# Predictions of a model fitted to DFT for materials that may not exist

When VFe8Mo3O20 [P1] is calculated with ML-r²SCAN+U (remark: without LO-TO splitting), the top optical phonon is 806 cm-1.
When the Hg0.5625Zn0.3125Mg0.125Se/In0.125Al0.875As0.5Sb0.5 heterojunction on a (001) InP substrate is calculated with ML-HSE06 + spin-orbit coupling (remark: this method failed a lab check), the electron barrier from the first layer into the second is 1.32 eV.
When zinc tin antimonide (110) covered by tetragonal lead titanate (100) is calculated with ML-r²SCAN+rVV10 with HSE06 band edges, the valence offset (film less substrate) is -1.97 eV.
We ran ML-DFT (r2SCAN) on a film of V3Sr on a-HfO2 (remark: a learned potential made the glass) and found that its unrelaxed work of separation is 2.61 J/m².
When tau4-FeAl3Si2 [Pbcn, No. 60] is calculated with ML-DFT (r2SCAN), the mean linear thermal expansion at 300 K is 10.1 ppm/K.
We ran ML-DFT (r2SCAN) on tetragonal LaMgPdSi2 [P4/nmm, No. 129] and found that its shear modulus is 57 GPa.
We ran ML-r²SCAN+D4 on monoclinic NaZr2Te4 (110) [P2/m, No. 10] and found that its surface energy is 0.36 J/m2.
When Rb3Na6Ac2In3As8 [P2] is calculated with ML-r²SCAN+rVV10, the predicted band gap is 0.94 eV.
We ran ML-DFT (r2SCAN) on the (010) surface of orthorhombic magnesium antimonate (MgSb2O6) [Pbcn, No. 60] and found that its ionization energy is 7.73 eV.
We ran ML-hybrid DFT (HSE06) on a-Se0.37As0.34Te0.19Sb0.1 (remark: a learned potential made the glass) and found that its predicted gap without tail states is 1.74 eV.
When tetragonal V4Pt4In (112) [I4/mmm, No. 139] is calculated with ML-DFT (r2SCAN), the work function is 4.23 eV.
When triclinic Sb2SiSe5 (100) [P-1, No. 2] is calculated with ML-DFT (r2SCAN), the surface energy is 0.10 J/m2.